Surrogate-model predictions

ML-predicted HSE06 run on monoclinic HfO2 in P21/c, Ni interstitial adjacent to Mg substituting for Hf finished: binding energy (positive if they attract) (Mg_Hf(-2) + Ni_i(+2) → Mg_Hf–Ni_i(0)) = 1.94 eV
ML-estimated HSE06 run on 3C-SiC in F-43m, As on Si's site next to Cu on C's site finished: binding energy (positive if they attract) (As_Si(+1) + Cu_C(0) → As_Si–Cu_C(+1)) = 0.83 eV